Just to confirm, the room-temperature ML-estimated volume per atom of Eu$_{6}$GaTe$_{2}$NCl$_{4}$F$_{4}$ is 22.3 Å³.